{"compound": "MoTi2Y5N6", "space_group": "Pbcn", "system": "(010) surface", "method": "ML-r2SCAN", "workfunction [eV]": 2.63}
{"compound": "Ga7Fe12GeAs4", "space_group": "P1", "method": "ML-r2SCAN", "E_f [eV per atom]": -0.03}
{"compound": "PdTiSrBaF10", "space_group": "C2/c", "system": "absolute temperature 300 K", "method": "ML-r2SCAN+U", "lattice thermal conductivity κ_pure of isotopically pure material [W/mK]": 0.93}
{"compound": "Ti3MoP13Rh", "space_group": "I4mm", "system": "Mo_Rh + Rh_Mo antisite pair, charge: 0", "method": "ML-r2SCAN", "total energy change on exchanging the positions of two nearby atoms [eV]": 1.44}